Predictions of a model fitted to DFT for materials that may not exist (not simulated directly)

[ML-DFT (r2SCAN)] SrN2F5 (Immm, orthorhombic): r²SCAN energy gap without spin-orbit interaction = 1.20 eV
[ML-DFT (r2SCAN)] Nd2Ni12P7 (P-6, hexagonal): R(633 nm) = 48.9 %